# Approximate values from a learned model (not simulated directly)

At the ML-HSE level, TiFeCoIn (P4/nmm) shows a predicted band-gap energy of 0.0 eV.

According to ML-HSE, a (0 0 1)-oriented surface of AcScNb2O7 (I41/amd, tetragonal) (from the bulk band edges) has an ionisation energy of 3.6 eV.

According to ML-r²SCAN+rVV10, Ca2PaP3 (C2/m) has a predicted band-gap energy of 1.1 eV.

According to ML-r²SCAN+rVV10 with HSE06 band edges, Ca(001) on CeO2(111) (fluorite structure) has an electron Schottky barrier of 0.7 eV.

At the ML-r²SCAN level, GeRu2O5 (Pmn21, orthorhombic) shows a ΔHf of -1.2 eV atom⁻¹.

At the ML-RPBE level, a (1 0 2)-oriented surface of Er10Ga9P3Ru15 (P4/mmm, tetragonal) shows an oxygen adsorption energy calculated with the RPBE functional of -1.7 eV.

At the ML-r²SCAN+rVV10 level, AuCu3-type TmIn3(100) deposited on cubic BaTe(100) (remark: this method failed a lab check) shows a work of interfacial separation of 0.7 J/m2.

At the ML-GW (G₀W₀@r²SCAN) level, Mg3ScN4 (Pmn21, orthorhombic) shows a predicted band-gap energy of 1.7 eV.

At the ML-r²SCAN+U level, Ba2LaRh2O7 (C2, monoclinic) shows a bulk elastic modulus of 128 GPa.

At the ML-r²SCAN+rVV10 level, a Mo(110)/SrO(110) stack (remark: this method failed a lab check) shows a work of separation (WoS) of 1.7 J/m2.

At the ML-r²SCAN level, a-Ta0.48Si0.45B0.07O2.205 (remark: a learned potential made the glass) shows a static dielectric constant ε0 of 9.

At the ML-r²SCAN level, La2Pt3SrGe4 (P-4m2) shows a shear modulus μ of 37 GPa.